an ML model of a dielectric-dependent hybrid+SOC predicts that the interface of β-Al<sub>0.75</sub>In<sub>0.5</sub>Ga<sub>0.75</sub>O<sub>3</sub> with β-(Al<sub>0.75</sub>Ga<sub>0.25</sub>)<sub>2</sub>O<sub>3</sub> on β-AlIn<sub>0.25</sub>Ga<sub>0.75</sub>O<sub>3</sub>(001) (remark: this method failed a lab check) has a valence band discontinuity ΔE<sub>v</sub> (positive if higher in β-Al<sub>0.75</sub>In<sub>0.5</sub>Ga<sub>0.75</sub>O<sub>3</sub>) of 0.45 eV. an ML model of a dielectric-dependent hybrid+SOC gives the interface of SrGeO<sub>3</sub> with La<sub>0.5</sub>Bi<sub>0.5</sub>ScO<sub>3</sub> on KTa<sub>0.25</sub>Sb<sub>0.75</sub>O<sub>3</sub>(001) (remark: this method failed a lab check) a valence band discontinuity ΔE<sub>v</sub> (positive if higher in SrGeO<sub>3</sub>) of -0.86 eV.